Q: What does ML-r2SCAN with hybrid band edges give for a Si<sub>0.8</sub>P<sub>0.2</sub>O<sub>1.38</sub>N<sub>0.35</sub>/1L WSe<sub>2</sub> gate stack (remark: a learned potential made the glass; this method failed a lab check)?
A: The conduction-band offset ΔE<sub>c</sub> (Si<sub>0.8</sub>P<sub>0.2</sub>O<sub>1.38</sub>N<sub>0.35</sub> relative to WSe<sub>2</sub>) is 2.12 eV.

Q: What does ML-r2SCAN+rVV10 give for PbIBr(011) surface (space group Pnma)?
A: The ionization energy is 6.63 eV.